tetragonal NH4(HF)4F in I4_1/a by ML-r2SCAN => r2SCAN band gap without spin-orbit coupling 8.2 eV
PrIrOs3Rh4 in P42/n by ML-r2SCAN => ρλ product along the best axis 8 ×10⁻¹⁶ Ω m²
orthorhombic Ba2EuCu2GaO7 in Ima2 by ML-r2SCAN => estimated aV (lowest direct gap) -0.5 eV
cubic Zn4SeO3 in P-43m, oxygen self-interstitial (O_{i}), in the growth limit that most favours this defect by ML-r²SCAN with HSE06 band edges (remark: further charges may be stable) => defect formation energy at the valence band maximum (q = 0) 2.3 eV